{"compound": "Zn₂Fe₂Ca₈O₁₃", "space_group": "C2/m", "system": "at 300 kelvin", "method": "ML-r²SCAN+U", "lattice thermal conductivity κl in the absence of isotopic disorder [W/(m K)]": 2.33}
{"compound": "Al (aluminum)", "space_group": "P6₃/mmc", "system": "dilute Bi solute", "method": "ML-DFT (r2SCAN)", "solution energy E_sol (elemental solute reference) [eV]": 1.82}
{"compound": "InTe(100) [Fm3̄m] with an YP(100) [Fm3̄m] overlayer", "method": "ML-r²SCAN+rVV10", "remark": "this method failed a lab check", "work of separation [J m⁻²]": 0.76}
{"compound": "Li₃Sb₂F₁₈", "space_group": "P2₁/c", "method": "ML-r²SCAN+rVV10 and HSE06", "total (electronic + ionic) dielectric constant": 5.80}
{"compound": "MoTaCa₂O₆", "space_group": "C2/m", "method": "ML-r²SCAN+U and HSE06", "total (electronic + ionic) dielectric constant": 22.6}
{"compound": "Ti₈O₄N₃", "space_group": "C2/m", "method": "ML-DFT (r2SCAN)", "resistivity ρ at 300 K [μΩ-cm]": 71}
{"compound": "Mo₆LiNaK₂Se₈", "space_group": "P1̄", "method": "ML-DFT (r2SCAN)", "ε∞": 9.0}
{"compound": "Sc₂In₃Ag₆Sb₃Pt₁₅", "space_group": "P4/mmm", "method": "ML-DFT (r2SCAN)", "predicted bandgap energy [eV]": 0.00}
{"compound": "CdSe(111)A [F4̄3m] on a MoO₃(100) [Pnma] substrate", "method": "ML-r²SCAN+rVV10 with HSE06 band edges", "Ev(CdSe) - Ev(MoO₃) [eV]": 2.72}
{"compound": "Be₂GeSiAs₄", "space_group": "I4̄", "method": "ML-hybrid DFT (HSE06)", "formation enthalpy [eV atom⁻¹]": -0.27}
{"compound": "melt-quenched amorphous Ge₁₉Se₄₇Te₃₄", "method": "ML-r²SCAN+rVV10", "remark": "a learned potential made the glass", "ΔEf [eV atom⁻¹]": -0.06}
{"compound": "BeEuRbF₆", "space_group": "P2₁/m", "method": "ML-DFT (r2SCAN)", "conduction-band effective mass [m0]": 37}